Rough figures, taken from calculations and perturbed at random

formula; symmetry; case; method; remark; complex binding energy, Be_Si(-2) + Sc_Si(-1) → Be_Si–Sc_Si(-3) [eV]
4H-SiC; P63mc; complex of substitutional Sc on the Si site and Be on the Si sublattice at nearest-neighbour separation; approximate HSE06; Be_Si–Sc_Si can rearrange into a lower defect; -1.16